Estimates only: a machine-learned model predicted what each named method would give, and no value below is a calculation or measurement. Some random noise has been added.

Within the ML-r2SCAN approximation, the relaxed work of adhesion for Cr(110) bonded to matlockite-type LaOBr(001) with C at a dose of 8.7e14 cm^-2 in between (remark: not checked against measurements) takes the value 0.16 J/m².
[ML-r2SCAN+rVV10] The relaxed film-substrate work of separation for Au(111)/MoN-ended MoN(11-20) (δ-MoN structure) with 7.2e14 atoms/cm² of C between film and substrate (remark: this method has passed no lab check, and failed one on pairs that react) is about 2.1 J/m2.
The ML-r2SCAN prediction for the minimum segregation energy (interface minus semiconductor interior, at the most favourable site) of the Se_Si substitutional defect at the Si(001) face beneath a layer of Ti3Sb (remark: an idealized interface) is -2.9 eV.
In this work, the dopant segregation energy (best interface site relative to the semiconductor interior, negative if the interface is preferred) for Mg substituting for Si at the Zr/Si(111) interface (remark: an idealized interface) at the ML-r2SCAN level is -2.6 eV.
The ML-HSE06 data give the pair binding energy (neutral charge states, negative if unbound) for the N_P substitutional defect in the first coordination shell of Hf at an interstitial site in zinc-blende InP as 0.9 eV.
Our ML-r2SCAN+rVV10 estimate of the relaxed adhesion energy (work per area to split the interface, minimized over which surface keeps the impurity) for a film of Ca(111) on Al-ended Ti2AlC(0001) (211 MAX structure) with 7.2e14 atoms/cm² of B at the interface (remark: this method has passed no lab check, and failed one on pairs that react) is about 1.58 J/m².
